Learned estimates of DFT results (not first-principles results).

Within ML-r²SCAN+rVV10 with HSE06 band edges, InBr (110) contacted by NiSi (001) (remark: this method failed a lab check) is found to have a φBn of 0.72 eV. Se-S-As-Ge glass (20 at.% S, 17 at.% As and 11 at.% Ge, balance Se) was studied in ML-r²SCAN+D3 (remark: a learned potential made the glass), where its energy of formation (E_form) equals -0.07 eV per atom.